Estimates from a network trained on simulations for materials that may not exist (not first-principles results):

[ML-r²SCAN] ordered Cs1.5Rb1.5Cd2Br (I4/m, tetragonal): crystal binding energy relative to isolated atoms = 1.7 eV/atom
[ML-r²SCAN+rVV10] film of rhombohedral SrSn2As2(0001) on cubic ZrO2(110): minimum atom–atom distance between film and substrate = 2.9 Å
[ML-r²SCAN] BaMg11Sc12Co9Cu3 (P-6m2, hexagonal): ε″ (interband, 3 eV) = 11
[ML-r²SCAN+rVV10] film of hexagonal Nb3S4(10-10) on orthorhombic ZrO2(110), coincidence cell 2: minimum atom–atom distance between film and substrate = 2.0 Å
[ML-r²SCAN] NaAgIrF6 (P1, triclinic): energy offset ΔE to the next same-spin valence band = 0.04 eV
[ML-r²SCAN+rVV10 shifted to the HSE06 gap] K16Tc7IrBr40Cl8 (I4mm, tetragonal): ordinary-ray index of refraction at a wavelength of 589 nm = 2.1
[ML-r²SCAN] Pt2Cu2Sn (R-3m, rhombohedral): Poisson ratio (ν) = 0.39
[ML-r²SCAN] NbAsO4 (Pna21), at 300 K: phonon frequency at which cumulative κ_lat reaches 90% of the total = 284 cm-1
[ML-r²SCAN] LaAu2W2 (Cmcm): crystal binding energy relative to isolated atoms = 5.6 eV/atom
[ML-r²SCAN] Ba3ZnV2O9 (P-3m1, trigonal): electron effective mass including polaronic renormalisation = 3.1 m₀
[ML-r²SCAN+rVV10] amorphous Zr89Si11 oxide (remark: a learned potential made the glass): average bond length d_avg = 2.10 Å
[ML-r²SCAN] Tl3Nb5O14 (P31m, trigonal): phonon cutoff frequency = 964 cm-1
[ML-r²SCAN+rVV10 shifted to the HSE06 gap] NaLiHfI6 (P-31c, trigonal): α_dir(589 nm) = 0 per μm
[ML-r²SCAN+U shifted to the HSE06 gap] GaAlVF6 (P312): photovoltaic efficiency limit of a 0.5 μm film from direct optical transitions = 0 %
[ML-r²SCAN] Ir3Si (Cmcm, orthorhombic): ε″ (interband, 5 eV) = 10
[ML-r²SCAN] YPt4Ba (Cmmm, orthorhombic): Pugh's ratio B/G = 2.8
[ML-r²SCAN] BeCr3Ni2Te12 (C2/m, monoclinic): Fermi-level density of states = 0.36 per eV per atom
[ML-r²SCAN + SOC] NaCTeO3F3 (P21/c, monoclinic): spin-splitting parameter α of the conduction band = 0.000 eV Å
[ML-r²SCAN+rVV10] film of tetragonal Na2HgO2(001) on tetragonal MnF2(100): dipole potential step across the interface = -1.8 eV
[ML-r²SCAN+U shifted to the HSE06 gap] Cs3NiO3 (P21/c, monoclinic): Δn(589 nm) = 0.15
[ML-r²SCAN shifted to the HSE06 gap + SOC] Cs2Pa3NpO12 (R-3m, rhombohedral): photovoltaic efficiency limit of a 0.5 μm film from direct optical transitions = 6 %
[ML-r²SCAN] Hf3Sc3Cu2 (Pnma): μ_0M = 0.03 T
[ML-r²SCAN with HSE06 band edges] film of Mg5Ga2 on Ge(111) (remark: this method failed a lab check): Schottky barrier Φ_p = 0.1 eV
[ML-HSE06] BaGd11Ni3TiO24 (P1, triclinic): largest local moment = 7 μB
[ML-HSE06] Ba2CaCuGa2F14 (C2/c, monoclinic): normal-incidence reflectivity from ε_∞ = 0.040
[ML-r²SCAN + SOC] Y4Ru3O12 (P1, triclinic): r2SCAN band gap with spin-orbit coupling = 0.4 eV
[ML-r²SCAN] Hf2CuNi8Ir3 (C2, monoclinic): ε″ (interband, 1.5 eV) = 37
[ML-r²SCAN + SOC] LaSe2Br2 (C2/m, monoclinic): r2SCAN band gap with spin-orbit coupling = 1.0 eV
[ML-r²SCAN+rVV10] Pr3Y2Bi3 (P63/mcm, hexagonal): C44 = 29 GPa
[ML-r²SCAN] Ta3N (P42/n), (120) surface: mean in-plane tensile surface stress = 2.5 N/m
[ML-HSE06] ordered Rb0.5K0.5BiO2 (P4/mmm, tetragonal): predicted minimum vertical band gap in the presence of SOC = 2.0 eV
[ML-r²SCAN+U] Mg3Tl4(PO4)6 (P-1, triclinic): Θ_D = 411 K